Estimates, from a fitted model

Columns: ML-estimated forbidden gap [electronvolts]; ML-estimated formation enthalpy [eV/atom]; ML-estimated nanoindentation hardness [HV]; ML-estimated bulk modulus B [GPa]
SiTeH2O6 is 4.70, -1.7, 430, 53
CrSCl is 1.62, -1.2, 290, 20
Ba3GeSb2S8 is 1.96, -1.3, 180, 32
CuFe0.1Y0.9O2 is 2.92, -2.5, 559, 130
K2PdI6 is 1.11, -0.8, 61, 14
Na5HoS4O16 is 6.96, -2.2, 230, 42
FePb2I5Br is 2.28, -0.58, 67, 17
Sr2.71La0.29Sn2.1Bi0.9Se8 is 1.22, -1.2, 170, 40
Si2.82Ge0.18N4 is 5.21, -1.2, 2800, 240
KCuPbSe3 is 0.72, -0.58, 110, 28
Na0.06Zr0.94O2 is 5.44, -3.7, 1100, 180
Ag2ZnGe0.9Si0.1Te4 is 0.84, -0.20, 190, 43
Al0.14In0.86O is 1.94, -1.8, 606, 110
Li2MnBr4 is 4.52, -1.6, 63, 24
YTmTl2Se4 is 1.45, -1.5, 160, 42
K6Ta1.23Nb2.77S25 is 1.96, -0.9, 140, 19
Mg0.2Cu0.8O is 1.30, -1.2, 597, 120
Cs0.8Rb1.2AgBiI2Br4 is 2.21, -1.1, 71, 19
Cu2Sn0.66Si0.34S3 is 1.37, -0.47, 320, 75
Mg2AgInS4 is 2.81, -1.1, 200, 57
LiPH21N7O3 is 6.19, -0.63, 100, 17
CuInS1.1Se0.9 (I-42d) is 1.22, -0.57, 250, 62
P5(Ga2Se5)2 is 1.80, -0.43, 230, 27
Li4.88Ga0.12SeO6 is 4.68, -1.9, 360, 64
CuGa0.12Cr0.88O2 is 3.09, -1.7, 739, 160
ZnFe0.2Ga0.8CrO4 is 2.83, -2.2, 1200, 190
Rb9Be2ZnSb3P2 is 1.44, -0.48, 130, 18
C0.67O0.33 is 3.18, -0.15, 480, 13
Li2In2GeO6 is 4.15, -2.0, 664, 100
Cd2HfCu2Se5 is 1.37, -0.77, 180, 49
Hg4Ge2Si2SeTe9 is 0.85, -0.20, 120, 29
Li3CaMnC3 is 1.20, -0.16, 526, 68